Machine-learning estimates, not calculations

compound & functional & remark & result \\
\hline
Ce(001)/Ta$_{2}$O$_{5}$(110) (B-type pentoxide type) & ML-estimated r²SCAN+rVV10 & this method failed a lab check: a work of adhesion's change between two substrates & separation work 2.3 J/m² \\
Nb$_{3}$Sn(100)/AuSn(0001) & ML-estimated r²SCAN+rVV10 & - & ideal work of separation (W$_{sep}$) 3.15 J/m² \\
AlGaN$_{2}$(110) [wurtzite (10-10)]/Ag$_{2}$SeO$_{4}$(001) & ML-estimated r²SCAN+rVV10 & - & ideal work of separation (W$_{sep}$) 2.09 J/m² \\
NbTe$_{2}$(20$\bar{1}$)/ZrH$_{2}$(101) & ML-estimated r²SCAN+rVV10 & - & ideal work of separation (W$_{sep}$) 0.93 J/m² \\
Rb$_{2}$O(111)/Cs$_{2}$Se$_{3}$(110) & ML-estimated r²SCAN+rVV10 & - & ideal work of separation (W$_{sep}$) 0.28 J/m² \\
Ni$_{3}$Si(100)/TaSi$_{2}$(0001) & ML-estimated r²SCAN+rVV10 & - & ideal work of separation (W$_{sep}$) 5.57 J/m² \\
ScAl$_{3}$(111)/SnF$_{4}$(001) & ML-estimated r²SCAN+rVV10 & this method failed a lab check: work of separation & ideal work of separation (W$_{sep}$) 1.71 J/m² \\
P4132 Ta3Al2C(110) on Amm2 BaTiO3(010) & ML-estimated r²SCAN+rVV10 & this method failed a lab check: work of separation & ideal work of separation (W$_{sep}$) 2.02 J/m² \\
Pna21 ZnCl2(010) on Fm-3m SrSe(100) & ML-estimated r²SCAN+rVV10 & - & ideal work of separation (W$_{sep}$) 0.79 J/m² \\
C2/m Ni3Sn4(100) on R-3m KTbS2(0001) & ML-estimated r²SCAN+rVV10 & this method failed a lab check: work of separation & ideal work of separation (W$_{sep}$) 0.45 J/m² \\
Sr$_{3}$V$_{2}$O$_{8}$(0001)/ZnF$_{2}$(101) & ML-estimated r²SCAN+rVV10 & - & ideal work of separation (W$_{sep}$) 0.71 J/m² \\
LiPd(10$\bar{1}$0)/PtGe(011) & ML-estimated r²SCAN+rVV10 & - & ideal work of separation (W$_{sep}$) 2.5 J/m² \\
Bi$_{2}$O$_{2}$Se(101)/NaHoS$_{2}$(10$\bar{1}$1) & ML-estimated r²SCAN+rVV10 & - & ideal work of separation (W$_{sep}$) 0.71 J/m² \\
Fm-3m Ag(111) on Pm-3m LaPb3(100) & ML-estimated r²SCAN+rVV10 & - & ideal work of separation (W$_{sep}$) 1.58 J/m² \\
Ba(110)/NiSi$_{2}$(111) (fluorite type) & ML-estimated r²SCAN+rVV10 & this method has passed no lab check, and failed one on pairs that react & separation work 1.96 J/m² \\
Cmcm ScSi(010) on P-3m1 MgCl2(0001) & ML-estimated r²SCAN+rVV10 & this method failed a lab check: work of separation & ideal work of separation (W$_{sep}$) 0.28 J/m² \\